Machine-learning estimates, not calculations

[ML-r2SCAN+rVV10] Pm-3m ScAl3(111) on Fm-3m Li2S(110) (remark: this method failed a lab check: work of separation): interface separation energy = 0.72 J m-2
[ML-r2SCAN+rVV10] Pm-3n Nb3Au(100) on Pnma SrCO3(101) (remark: this method failed a lab check: work of separation): interface separation energy = 1.36 J m-2